Machine-learning estimates, not calculations

ML-r²SCAN+rVV10 predicts that I-4 ZnGa2S4(100) on I41/a CaWO4(001) has a work per unit area to separate the interface into two free surfaces of 0.6 J/m^2.

ML-r²SCAN+rVV10 predicts that VB₂(10-12)/Al(100) has a work per unit area to separate the interface into two free surfaces of 3.2 J/m^2.